Surrogate-model predictions

formula; space group; case; functional; result
HfO2; Pca21; B_Hf-N_i pair; surrogate HSE06; complex binding energy with E_F at the conduction band's bottom 0.58 eV
germanium; -; nearest-neighbour configuration of the Cu_i defect and Al substituting for Ge; estimated HSE06; binding energy (positive if they attract) (Al_Ge(-1) + Cu_i(+1) → Al_Ge–Cu_i(0)) 0.42 eV
bulk 2H-WS2; -; nearest-neighbour configuration of one Ti atom in place of a host W atom and one Re atom in place of a host W atom; ML-estimated HSE06; energy gain upon Re_W(+1) + Ti_W(-2) → Re_W–Ti_W(-1) 0.98 eV
α-quartz SiO2; -; Mg on Si's site next to interstitial O; ML-estimated HSE06; neutral-state association energy 2.5 eV
ceria (CeO2); Fm-3m; Si at a site normally held by Ce paired with a single Ag atom replacing Ce at nearest-neighbour distance; ML-estimated HSE06; binding energy of the complex formed via Ag_Ce(-2) + Si_Ce(0) → Ag_Ce–Si_Ce(-2) 0.69 eV
cubic Sc2O3; Ia-3; Nb_Sc substitution next to a tin atom occupying a scandium site; ML-predicted HSE06; binding energy (positive if they attract) (between neutral defects) 1.02 eV
monoclinic Ga2O3; -; complex of Nb replacing a Ga atom and a vacancy on the Ga site; ML-predicted HSE06; binding energy for E_F pinned at mid-gap 2.86 eV
wurtzite GaN; P63mc; Cu on Ga's site next to Mg on Ga's site; estimated HSE06; binding energy (Fermi level at the valence band's top) 0.37 eV
zinc-blende GaAs; -; substitutional Li on the Ga site next to one Cd atom in place of a host Ga atom; ML-HSE06; binding energy in the neutral charge state 0.33 eV
rock-salt MgO; -; P_Mg-Sr_Mg complex; estimated HSE06; pair binding energy at total charge -2 0.69 eV
rhombohedral LaAlO3; -; Ba_La substitutional defect paired with one C atom in an interstitial position at nearest-neighbour distance; ML-estimated HSE06; binding energy (positive if they attract) (Fermi level at mid-gap) 0.41 eV
BN; F-43m; extra, interstitial Cr atom beside a Be_i interstitial; ML-HSE06; pair binding energy for a Fermi level at the valence band's top -3.07 eV
bromellite (BeO); -; first-neighbour pair formed by Li substituting for Be and Lu at a site normally held by Be; surrogate HSE06; pair binding energy for a Fermi level at the valence band's top 0.52 eV
cubic InP; F-43m; Ga on P's site next to interstitial F; ML-predicted HSE06; pair binding energy at total charge +3 1.13 eV
c-Si; -; interstitial N beside interstitial Cu; surrogate HSE06; fixed-charge binding energy (q = +2) 0.27 eV
2H-MoS2; P63/mmc; In_Mo-In_Mo complex; estimated HSE06; stabilization energy of the pair in In_Mo(-1) + In_Mo(-1) → In_Mo–In_Mo(-2) -0.3 eV
baddeleyite (ZrO2); -; Fe_i interstitial beside Nb on the Zr site; surrogate HSE06; complex binding energy, Nb_Zr(-1) + Fe_i(-1) → Nb_Zr–Fe_i(-2) 0.2 eV
rutile GeO2; -; C on O's site next to Mn on Ge's site; ML-estimated HSE06; binding energy for C_O(+4) + Mn_Ge(+1) → C_O–Mn_Ge(+5) 1.42 eV
zinc-blende ZnTe; -; Ga on Te's site next to a vacancy of Te; estimated HSE06; binding energy (positive if they attract) (Ga_Te(-1) + v_Te(+2) → Ga_Te–v_Te(+1)) 0.82 eV
C; Fd-3m; N_C-Ti_C complex; surrogate HSE06; binding energy (positive if they attract) (between neutral defects) 2.16 eV
CuAu-I ordered InGaAs2; -; single Li atom replacing Ga adjacent to S substituting for As, an ordered alloy; ML-estimated HSE06; binding energy of the -1 complex 1.12 eV
wurtzite ZnO; -; nearest-neighbour pair of substitutional N on the O site and substitutional Sc on the Zn site; ML-predicted HSE06; complex binding energy, N_O(0) + Sc_Zn(+1) → N_O–Sc_Zn(+1) 0.07 eV
zinc-blende SiGe; -; Pt_Si substitutional defect directly beside the C_Si substitutional defect, an ordered alloy; ML-estimated HSE06; complex binding energy for total charge +1 0.18 eV
4H-SiC; -; P_C-Sn_Si pair; estimated HSE06; binding energy with pair and constituents neutral -0.24 eV
theta-Al2O3; C2/m; Ca_Al-Cl_i complex; estimated HSE06; binding energy (positive if they attract) (between neutral defects) 2.62 eV
β-Si3N4; -; Be substituting for Si paired with Zn on the Si site; surrogate HSE06; binding energy (positive if they attract) (Fermi level at the valence band's top) 1.03 eV
zinc-blende AlAs; F-43m; Te on As's site next to interstitial Li; surrogate HSE06; binding energy for all-neutral constituents -0.07 eV
c-In2O3; -; Ti substituting for In paired with the Mn_i defect at nearest-neighbour distance; ML-HSE06; reaction energy gain for Ti_In(+1) + Mn_i(+1) → Ti_In–Mn_i(+2) -0.07 eV
rutile TiO2; -; Al on Ti's site next to As on Ti's site; ML-estimated HSE06; pair binding energy (Al_Ti(-1) + As_Ti(-1) → Al_Ti–As_Ti(-2)) 0.06 eV
sphalerite-type CdTe; -; As_Te-Hf_Cd pair; ML-estimated HSE06; binding energy in the neutral charge state 2.21 eV
wurtzite AlN; -; extra Cl atom between lattice sites paired with Zr on the Al sublattice at nearest-neighbour distance; ML-estimated HSE06; binding energy of the complex formed via Zr_Al(+1) + Cl_i(0) → Zr_Al–Cl_i(+1) 0.68 eV
InGaZnO4; P2/m; O atom occupying a Ga site beside Na substituting for In, an ordered alloy; ML-HSE06; binding energy (positive if they attract) (between neutral defects) 3.08 eV